A fitted model's guesses (not calculations)

When Sr4LaZn5 intermetallic [P4/mmm, no. 123] is calculated with ML-DFT-r2SCAN, the predicted bandgap is 0.00 eV.

We ran ML-r2SCAN+rVV10 on the As_Ge–Ge_As double antisite in ordered GeSb0.5As1.5 [Pmc21, no. 26] (charge: 0) and found that its total energy change on exchanging the positions of two nearby atoms is 0.31 eV.